# Approximate values from a learned model for possibly hypothetical materials (not simulated directly)

Cr₂GaCoSn₃Ge₂ [F-43m] was studied in ML-r2SCAN, where its free-carrier plasma frequency equals 3.31 eV.

V₄Ru₅N₈ [P6₃/mmc] was studied in ML-r2SCAN, where its modulus of elasticity in shear equals 202 GPa.